Crystal, Symmetry, Case, Functional, Result
Rb2ZnSiH6, "P6_3mc, No. 186", -, ML-r²SCAN, e⁻ polaron eff. mass 1.99 m₀
intermetallic Ni2Ir18Os3Rh, "P4_2/mcm, No. 132", -, ML-r²SCAN, min. plasma freq. 5.15 eV
bismuth yttrium sulfide (BiYS2), "C2/c, No. 15", -, ML-r²SCAN, F_vib(200 K) -1.0 meV per atom
cesium cerium cadmium selenide (Cs2Ce2CdSe6), "C2/m, No. 12", -, ML-r²SCAN+rVV10, E_CB2 − E_CB1 0.03 eV
C5H13NO7, "P2_1, No. 4", -, ML-r²SCAN+rVV10, hole DOS mass mdh 11.7 m₀
RbBaAsS4, P21/m, -, ML-r²SCAN+rVV10 shifted to the HSE06 gap, energy at which direct absorption first reaches 1 per micrometre 3.29 eV
yttrium copper antimonide (Y5Cu2Sb), "I4/mcm, No. 140", -, ML-r²SCAN, K 62 GPa
intermetallic Ti2MnPt9, "P4/mmm, No. 123", -, ML-r²SCAN, bulk/shear modulus ratio 2.30
gallium niobate, "Pna2_1, No. 33", -, ML-r²SCAN, pressure derivative of the band gap 10 meV/GPa
LaIr2Cu, R3m, -, ML-r²SCAN, imaginary dielectric function ε2 (interband only) at 0.75 eV 39.6
manganese bismuth selenide (MnBiSe4), "C2/m, No. 12", -, ML-r²SCAN+rVV10, "lowest energy among non-FM spin configurations, referenced to FM 5 meV per magnetic atom"
rhodium carbide (Rh4C3), "R-3m, No. 166", -, ML-r²SCAN, reflectance at 550 nm 53.0 %
hafnium tungstate, "C2/c, No. 15", 300 K, ML-r²SCAN, phonon frequency below which 90% of the heat is carried 321 1/cm
aluminum hafnium oxide (Al2HfO5), "Cmcm, No. 63", -, ML-DD-r²SCANH, "smallest vertical gap relative to the band gap Eg, both from DD-r2SCANH 0.123 eV"
intermetallic Ti2GaZn6, "C2/m, No. 12", -, ML-r²SCAN, imaginary dielectric function ε2 (interband only) at 5 eV 11.5
magnesium thallium silicide (Mg2TlSi2), "P-1, No. 2", -, ML-r²SCAN, reflectance at 550 nm 56.4 %